Cs2ZnSi3GeIr2Se7 (#82), (100) facet by ML-DFT-r2SCAN → E_surf 0.42 J m⁻²
MgSe(100) (Fm-3m)/Ba2CaWO6(112) (I4/m) stack by ML-r2SCAN+rVV10 (remark: this method failed a lab check) → ideal work of separation (W_sep) 1.07 J m⁻²
Al2S3 (I41/amd), S vacancy by ML-r2SCAN with HSE06 band edges (remark: further charges may be stable) → charge-state transition level (0/-) referenced to the VBM 2.56 eV
AlRh3 (#221) by ML-DFT-r2SCAN → ωp 5.78 eV
In2Ti2O7 (#12), Cl substituting for O (Cl_O) by ML-r2SCAN with HSE06 band edges (remark: further charges may be stable) → charge-state transition level (+/0) referenced to the VBM 3.94 eV
NaNO3(10-14) (R-3c)/ZrS3(001) (P2_1/m) stack, lattice match 2 by ML-r2SCAN+rVV10 (remark: this method failed a lab check) → ideal work of separation (W_sep) 0.21 J m⁻²
GaN–a-Sr0.7Sc0.3O1.15 interface by ML-r2SCAN with hybrid band edges (remark: a learned potential made the glass; this method failed a lab check) → band offset CBM(Sr0.7Sc0.3O1.15) − CBM(GaN) 1.44 eV
AlP/HgxMg1−xS (x = 0.3125) heterojunction, pseudomorphic on ZnS0.9375Se0.0625(001) by ML-HSE06+SOC (remark: this method failed a lab check) → band offset CBM(Hg0.3125Mg0.6875S) − CBM(AlP) -0.25 eV
Ca3Al2As4 (#15), at 300 K by ML-DFT-r2SCAN → isotopically pure lattice thermal conductivity 2.00 W/(m K)
TiS3(001) (P2_1/m)/BaWO4(101) (I4_1/a) heterostructure by ML-r2SCAN+rVV10 with HSE06 band edges → band offset VBM(TiS3) − VBM(BaWO4) 0.85 eV
Cd(0001) on LiF(110) (rock salt type) by ML-r2SCAN+rVV10 (remark: this method failed a lab check) → separation work 0.37 J m⁻²
C7H3F2NO4 (#2) by ML-r2SCAN+rVV10 → bulk modulus B 14.8 GPa
CaTi3SiN2 (P4/nmm) by ML-DFT-r2SCAN → predicted bandgap 0.00 eV
HgCdTeSe (#160), Ac substituting for Hg (Ac_Hg) by ML-DFT-HSE06 (remark: further charges may be stable) → charge-state transition level (+/0) referenced to the VBM 0.38 eV
a-Te0.62Pb0.38Ox by ML-r2SCAN+rVV10 (remark: a learned potential made the glass) → density ρ 6.60 g/cm³
Cu2ZnGeTeS3 (#1), temperature: 300 by ML-DFT-r2SCAN → isotopically pure average lattice thermal conductivity at 300 K (r2SCAN, BTE) 6.6 W/(m K)